# Surrogate-model predictions for known or invented materials (not simulated directly)

Crystal & Space group & Method & Remark & Highest zone-center phonon frequency [cm⁻¹] \\
\hline
LuSr$_2$O$_4$ & I4/mmm, tetragonal & ML-r²SCAN & without LO-TO splitting & 595 \\